formula  symmetry  method  work function φ [eV]
Y₂CuTe₄(101̄)  P2₁  ML-r²SCAN  5.04